Surrogate-model predictions

ML-r2SCAN+rVV10 gives I4/mmm Y2BiO2(103) on P63/mmc Er(0001) a work of separation of 2 J/m².

ML-r2SCAN+rVV10 predicts that the Zr-terminated calcium zirconate (010) (orthorhombic perovskite structure)–tantalum(110) interface (remark: this method failed a lab check: a work of adhesion's change between two substrates) has a work of separation of 2.3 J/m².

ML-r2SCAN+rVV10 predicts that cubic TiRu(111)/WC-type molybdenum phosphide (0001) has a work of separation of 4.7 J/m².

ML-r2SCAN+rVV10 gives orthorhombic copper monotelluride (001)/tetragonal thorium oxysulfide (001) (remark: this method failed a lab check: work of separation) a work of separation of 0.4 J/m².

ML-r2SCAN+rVV10 gives cubic SrHg(111)/rhombohedral bismuth selenide (0001) (remark: this method failed a lab check: work of separation) a work of separation of 1.4 J/m².

ML-r2SCAN+rVV10 gives rhombohedral magnesium titanate (01-12)/tetragonal hafnium oxide (100) a work of separation of 2.1 J/m².

ML-r2SCAN+rVV10 gives β-W(100)/trigonal magnesium iodide (0001) (remark: this method failed a lab check: work of separation) a work of separation of 0.5 J/m².

ML-r2SCAN+rVV10 gives orthorhombic YGe3(010)/orthorhombic Sr3Sn2O7(100) (remark: this method failed a lab check: work of separation) a work of separation of 2.1 J/m².

ML-r2SCAN+rVV10 predicts that rock-salt gadolinium antimonide (100)/hexagonal Nb3S4(10-10) has a work of separation of 1.5 J/m².

ML-r2SCAN+rVV10 gives tetragonal germanium dioxide (100)/δ-ZnCl2(010) a work of separation of 0.5 J/m².

ML-r2SCAN+rVV10 predicts that hexagonal Sc5Ge3(0001)/trigonal BaMg2As2(0001) (remark: this method failed a lab check: work of separation) has a work of separation of 2.2 J/m².

ML-r2SCAN+rVV10 gives hexagonal Ta2AlC(0001)/bcc lithium(100) a work of separation of 2.4 J/m².